Source of all values: a machine-learned model estimating the named method's output, not calculations or measurements. Some random noise has been added.

The estimated HSE06 data give the complex binding energy (sum of the two neutral formation energies minus that of the neutral pair) for SiGe, ordered as zinc blende (the real alloy is random) with Mn occupying one Ge site sitting right next to one C atom in place of a host Si atom as about 0.7 eV.
Next is a dopant-vacancy complex of composition Sn2V in Si with an interstitial Mn atom attached, where estimated HSE06 puts the interstitial trapping energy (energy before capture minus energy after, neutral charge states throughout) at about 2.6 eV.
We report the estimated r2SCAN interface segregation energy (referenced to the dopant inside the semiconductor, negative if the best interface site attracts it) for one As atom in place of a host Si atom placed at the Fe3Si-on-Si(111) interface (remark: an idealized interface) as -0.92 eV.
For the dopant segregation energy (best interface site relative to the semiconductor interior, negative if the interface is preferred) for RhGa on Si(111) with a single Cr interstitial at the interface (remark: an idealized interface), the estimated r2SCAN value is -2.0 eV.
At the estimated r2SCAN level, the segregation energy per atom (most stable interface position minus a position inside the semiconductor) for substitutional Te on the Si site sitting between the ZrAs (relaxed from COD 9008970) film and the Si(111) surface (remark: an idealized interface) is -1.1 eV.
The table lists the estimated HSE06 trap binding energy (last interstitial only, all species neutral, positive if trapped) for the Co interstitial held at the C2V complex in Si as 3.18 eV.
This section concerns an interface holding 5.1 atoms of Zr per square nanometre between Pt(111) and LaInO3(001) (orthorhombic perovskite structure) (remark: not checked against measurements), whose relaxed adhesion energy (work per area to split the interface, minimized over which surface keeps the impurity) in estimated r2SCAN is about 2.0 J/m².
System: an interface between ScNiSi and Si(001) containing H at an interstitial site (remark: an idealized interface); functional: estimated r2SCAN; segregation energy (best interface site versus semiconductor bulk, negative values favour pile-up): about -0.64 eV.
The estimated r2SCAN result for the segregation energy of a single Ag interstitial where Tl meets Ge(110) (remark: an idealized interface) is about -2.2 eV.
For the segregation energy (negative when the best interface site is more stable than a site inside the semiconductor) of the CoSi2/SiGe(001) interface with substitutional Bi on the Si site (remark: an idealized interface), estimated r2SCAN yields -1.6 eV.
The table lists the estimated HSE06 pair binding energy (energy of the isolated neutral defects minus that of the neutral pair) for a single H atom replacing C paired with substitutional Nb on the Si site at nearest-neighbour distance in 4H-SiC as 3.9 eV.
When the nearest-neighbour pair of a single Co interstitial and C on the O sublattice in Al2O3 (R-3c) (remark: all defects neutral) is treated with estimated HSE06, the defect-pair binding energy is 6.75 eV.
The estimated HSE06 functional places the pairwise binding energy for SiGe containing Ag on the Si sublattice and substitutional In on the Ge site as nearest neighbours (remark: all defects neutral) at 0.7 eV.
Result for the nearest-neighbour configuration of the Sb_O substitutional defect and the Zr_i defect in θ-Al2O3 (remark: all defects neutral), estimated HSE06 level, defect-pair binding energy: 4.13 eV.
Estimated relaxed film-substrate work of separation for the Ag(001)/Ti-ended 211 MAX-type Ti2SC(0001) interface with 9.4e14 atoms/cm² of S (remark: this method has passed no lab check, and failed one on pairs that react) (estimated r2SCAN+rVV10): about 1.3 J/m2.
